Q: What does ML-r²SCAN+rVV10 with HSE06 band edges give for Pt(111) on SnO2(101) (remark: this method failed a lab check)?
A: The p-type Schottky barrier is 2.28 eV.

Q: What does ML-r²SCAN+rVV10 with HSE06 band edges give for Im-3m Ta(110) on P-43m Cu3TaTe4(110) (remark: this method failed a lab check)?
A: The p-type Schottky barrier is 0.94 eV.

Task: estimate the ML-r²SCAN+rVV10 with HSE06 band edges result for Fd-3m TiW(110) [bcc (110)] on C2/c SrGeO3(10-1) (remark: this method failed a lab check).
Answer: p-type Schottky barrier 4.53 eV

Task: estimate the ML-r²SCAN+rVV10 with HSE06 band edges result for VN(100) on CdF2(110), lattice match 3 (remark: this method failed a lab check).
Answer: p-type Schottky barrier 5.17 eV

Q: What does ML-r²SCAN+rVV10 with HSE06 band edges give for Ir2P(110) on CoNbO4(110) [C2/c] (remark: this method failed a lab check)?
A: The p-type Schottky barrier is 2.08 eV.

Q: What does ML-r²SCAN+rVV10 with HSE06 band edges give for Pm-3m VIr3(110) on F-43m InP(100), fit 2 (remark: this method failed a lab check)?
A: The p-type Schottky barrier is 0.78 eV.

Q: What does ML-r²SCAN+rVV10 with HSE06 band edges give for ZrMo2(111) on Cu2ZnSiS4(010) (remark: this method failed a lab check)?
A: The p-type Schottky barrier is 1.28 eV.

Q: What does ML-r²SCAN+rVV10 with HSE06 band edges give for Fm-3m Au(111) on Pnma Sr2Si(001), fit 4 (remark: this method failed a lab check)?
A: The p-type Schottky barrier is 0.24 eV.